Machine-learning estimates, not calculations

diamond (C), Si_C-Fe_i complex by ML-predicted HSE06 → complex binding energy for total charge +1 0.13 eV
sinoite (Si2N2O), one Ta atom in place of a host Si atom in the first coordination shell of Y occupying one Si site by ML-estimated HSE06 (remark: shallow levels aren't counted) → E_C − ε(+1/0) 5.77 eV
zinc-blende SiC, Au_C-Cu_i pair by surrogate HSE06 → pair binding energy (Au_C(0) + Cu_i(+1) → Au_C–Cu_i(+1)) 0.88 eV
α-Al2O3 (R-3c), substitutional Nb on the Al site as a nearest neighbour of a single Li atom replacing Al by estimated HSE06 → binding energy at E_F = the conduction band's bottom -0.96 eV
tetragonal SrTiO3, complex of a Nb_Sr substitution and an extra, interstitial carbon atom by ML-predicted HSE06 (remark: shallow levels aren't counted) → thermodynamic 0/-1 level above the valence band 3.25 eV
diamond cubic Si, complex of germanium replacing a silicon atom and scandium replacing a silicon atom by ML-predicted HSE06 → neutral-state association energy 0.19 eV
monoclinic HfO2, oxygen atom at an interstitial site beside sodium in place of one hafnium atom by estimated HSE06 → neutral-state association energy 1.84 eV
hexagonal La2O3, Mn on La's site next to interstitial Mn by estimated HSE06 (remark: shallow levels aren't counted) → +1/0 thermodynamic level (from VBM) 2.96 eV
periclase (MgO), nearest-neighbor pair of Sb in place of one Mg atom and a Li_Mg substitution by estimated HSE06 → binding energy (positive if they attract) (Fermi level at the conduction band's bottom) -0.23 eV
crystalline InGaZnO4, with Ga and Zn ordered in rows, B on In's site next to Ge on In's site by estimated HSE06 → binding energy with pair and constituents neutral 0.16 eV
monoclinic ZrO2 (P21/c), Zn replacing a Zr atom beside Zn at a Zr site by estimated HSE06 (remark: shallow levels aren't counted) → charge transition level (-2/-4) below the conduction band minimum 3.24 eV
quartz (SiO2) (P3221), nearest-neighbour configuration of Li on the Si sublattice and an interstitial Cu atom by estimated HSE06 (remark: shallow levels aren't counted) → -1/-2 thermodynamic level (from VBM) 4.37 eV
wurtzite GaN, empty Ga lattice site immediately neighbouring interstitial Li by surrogate HSE06 → energy released by the reaction v_Ga(-2) + Li_i(+1) → v_Ga–Li_i(-1) 2.62 eV
wurtzite BeO, 0 state of the interstitial W atom by ML-estimated HSE06 → migration energy 1.62 eV
MoS2 (P63/mmc), vanadium migration by the interstitial mechanism, bulk 2H, charge +2 by ML-predicted r²SCAN → migration barrier 1.39 eV
zinc-blende SiGe, As_Si-Se_Ge complex, an ordered alloy by ML-predicted HSE06 → binding energy (positive if they attract) (between neutral defects) 0.94 eV